Properties predicted by machine learning for possibly hypothetical materials (not simulated directly).

compound	symmetry	system	theory	remark	result
Ba2SrSm4Tl2Te10	P-1, No. 2	strontium-on-thallium antisite (Sr_{Tl})	ML-r2SCAN+rVV10 with HSE06 band edges	further charges may be stable; 4f levels left out	charge-state transition level (+/0) referenced to the VBM 1.58 eV
La12Co5Ni intermetallic	C2/m, No. 12	(10-1) face	ML-r²SCAN	-	r²SCAN adsorption energy of S -3.54 eV
calcium indium fluoride (CaInF5)	C2/c, No. 15	sodium substitutional on calcium (Na_{Ca}), in the growth that favours it most	ML-r2SCAN with HSE06 band edges	further charges may be stable	formation energy ΔEf with the Fermi level at the center of the bandgap -0.18 eV
ullmannite-type BiIrTe	-	paired Bi-on-Ir and Ir-on-Bi antisites, charge: 0	ML-r²SCAN	-	swap energy ΔE_swap for two nearby atoms 4.15 eV
Ba0.5Pb0.5Hf0.25Ti0.75O3/LaIn0.5Sc0.5O3, coherently strained to (001)-oriented BiSc0.75In0.25O3	-	-	an ML model of a dielectric-dependent hybrid with spin–orbit coupling	this method failed a lab check	conduction band offset ΔEc (positive if lower in Ba0.5Pb0.5Hf0.25Ti0.75O3) 3.06 eV
amorphous lanthanum silicon zirconium strontium oxynitride (Zr/(La+Si+Zr+Sr) = 0.27, Si/(La+Si+Zr+Sr) = 0.26, Sr/(La+Si+Zr+Sr) = 0.11, N/(N+O) = 0.29)	-	-	ML-r2SCAN with HSE06's shift	a learned potential made the glass; this method failed a lab check	estimated Tauc optical gap 3.73 eV
Ti3IrCu2 intermetallic	Cmmm, No. 65	neutral missing iridium atom (v_{Ir}), Ir-rich	ML-r²SCAN	-	ΔEf 3.43 eV
BaLi3Ag9Sn2Ir2	P21/c, No. 14	-	ML-r²SCAN	-	intrinsic resistivity at 300 K 29.9 micro-ohm cm
Ni (001)/WB (112) stack	-	-	ML-r2SCAN+rVV10	this method failed a lab check	interface separation energy 4.70 J/m²
platinum tin antimonide (Pt2SnSb3)	P21, No. 4	-	ML-r²SCAN	-	plasma energy 2.98 eV
Sr3Si2P4	C2/c	Sn on P's site	ML-r2SCAN+rVV10 with HSE06 band edges	further charges may be stable	charge-state transition level (0/−) referenced to the VBM 1.07 eV
Pb (100)/MoSi2N4 monolayer junction	-	-	ML-r2SCAN+rVV10 with HSE06 band edges	this method failed a lab check	n-SBH 0.20 eV
lutetium tin telluride (Lu2SnTe4)	C2/c, No. 15	-	ML-r2SCAN+rVV10	without LO-TO splitting	maximum zone-center phonon frequency (no LO-TO splitting) 153 cm^-1
Ag2HgGeSe4	I-42m, No. 121	paired Ag-on-Hg and Hg-on-Ag antisites, charge: 0	ML-r²SCAN	-	swap energy ΔE_swap for two nearby atoms 0.10 eV
amorphous SiO2/HfO2 with a mixed-oxide dipole layer (75% Ti, 25% Ba)	-	-	ML-r²SCAN	a learned potential made the glass; this method failed a lab check; the HfO2 is largely crystalline	gate threshold voltage shift -0.495 V
Sr3HfZn3Cu13Ir	P-31m, No. 162	-	ML-r²SCAN	-	plasma energy 3.42 eV
monolayer SnS on VS2	-	-	ML-r2SCAN+rVV10	-	unrelaxed W_sep 0.40 J/m²
bismuth orthophosphate (BiPO4)	P3121, No. 152	-	ML-r²SCAN	-	isotopically pure average lattice thermal conductivity at 300 K (r2SCAN, BTE) 1.32 W/(m K)
RuIr6Ga intermetallic	P4/mmm, No. 123	(210) face	ML-r²SCAN	-	r²SCAN adsorption energy of N -0.73 eV
BaCu2InSn	P21/m	-	ML-r²SCAN	-	plasma energy 4.10 eV
iron monoselenide (FeSe)	Pnma, No. 62	(011) face, from the bulk band edges	ML-r2SCAN+rVV10	-	E_vac − E_VBM 5.16 eV
InSb0.0625As0.9375/Zn0.5Cd0.1875Mg0.3125Te, coherently strained to (110)-oriented InAs	-	-	ML-HSE06 with spin–orbit coupling	this method failed a lab check	conduction band offset ΔEc (positive if lower in InAs0.9375Sb0.0625) 1.56 eV
yttrium palladium gold germanide (Y2Pd3AuGe4)	P-4m2, No. 115	-	ML-r²SCAN	-	G-modulus 30.0 GPa
Ag2TeSe	Cm, No. 8	-	ML-HSE	-	estimated energy band gap 0.00 eV